Estimates from a network trained on simulations for materials that may not exist.

TlCu6S4 [I4/mmm, No. 139] was studied in ML-DFT (r2SCAN), where its net moment equals 0.000 μB per atom. Within ML-r²SCAN+rVV10, CdSnSbP [Cc, No. 9] is found to have a mean phonon frequency of 154 cm-1. Within ML-r²SCAN+U+rVV10, Pd2Br3F [C2/m] is found to have an electron density of states mass of 2.9 m_e. Mg5Co3Rh3Se2S12 [Imma] was studied in ML-r²SCAN + SOC, where its valence spin splitting coefficient α equals 0.0000 eV Å. BaTi2Ge2 [P-4m2] was studied in ML-r²SCAN+rVV10, where its density equals 5.41 g/cm³. Within ML-DFT (r2SCAN), RhIr4 [I4/m, No. 87] is found to have a spin polarisation at Fermi level of -4 %. Sr2Ta3Nb3S16 [Ama2, No. 40] was studied in ML-DFT (r2SCAN), where its reflectance (633 nm) equals 30.3 %. Mn15Fe3Co2Ag10 [P4/mmm, No. 123] was studied in ML-DFT (r2SCAN), where its net moment equals 0.033 μB per atom. TlPbCl3 [R-3] was studied in ML-hybrid DFT (HSE06), where its predicted band gap with spin-orbit coupling equals 3.46 eV. Within ML-r²SCAN+rVV10 shifted to the HSE06 gap, LiRbAgBr6 [C2] is found to have a birefringence at long wavelengths of 0.71. Mg4Pt7Si6 [Im-3m, No. 229] was studied in ML-DFT (r2SCAN), where its resistivity times mean free path equals 40.3 ×10⁻¹⁶ Ω m². Within ML-DFT (r2SCAN), Sc6P3SeS2 [C2/m, No. 12] is found to have a least unscreened plasma energy over polarisations of 4.10 eV. Within ML-DFT (r2SCAN), Ti4ZnPSe2 [P-6m2, No. 187] is found to have an interband ε2 (3 eV) of 10.8. the orthorhombic phosphorus pentoxide (100)/rock-salt cadmium oxide (100) interface was studied in ML-r²SCAN+rVV10, where its shortest distance across equals 2.51 Å. C11H10FeO3 [P21/m, No. 11] was studied in ML-r²SCAN+rVV10 shifted to the HSE06 gap, where its direct absorption at 589 nm equals 0.0 per μm. Within ML-r²SCAN+rVV10, Ba10N5IH4 [R-3m] is found to have a predicted least direct gap of 1.28 eV.